Rough figures, taken from calculations and perturbed at random

* diamond cubic Si (Fd-3m), complex of H at an interstitial site and the P_Si substitutional defect at nearest-neighbour separation: approximate HSE06 neutral-state association energy 1.81 eV
* m-HfO2, nearest-neighbor pair of a N_i interstitial and an extra, interstitial hydrogen atom: approximate HSE06 (remark: H_i–N_i can rearrange into a lower defect; N_i can rearrange into a lower defect) binding energy with the Fermi level at mid-gap 0.86 eV
* alpha-GaN, substitutional In on the Ga site next to the V_N defect: approximate HSE06 +1/0 thermodynamic level (from VBM) 2.55 eV
* θ-Al2O3, nearest-neighbor pair of a missing aluminum atom and nitrogen at an oxygen site: approximate HSE06 (remark: N_O–v_Al(+2) can rearrange into a lower defect; N_O–v_Al can rearrange into a lower defect) +2/+1 charge-state transition energy above the VBM 1.43 eV
* 4H-SiC (P63mc), Sc_Si-C_i complex: approximate HSE06 stabilization energy of the pair in Sc_Si(-1) + C_i(+2) → Sc_Si–C_i(+1) 2.06 eV
* cubic Sc2O3 (Ia-3), F atom occupying an O site next to F on the O site: approximate HSE06 binding energy in the neutral charge state 0.82 eV
* monoclinic ZrO2, Cl at a site normally held by O directly beside Ta occupying one Zr site: approximate HSE06 reaction energy gain for Cl_O(+1) + Ta_Zr(+1) → Cl_O–Ta_Zr(+2) -0.37 eV
* HfZrO4 (Pc), N_O substitution next to Sr substituting for Hf, an ordered alloy: approximate HSE06 fixed-charge binding energy (q = +2) 2.33 eV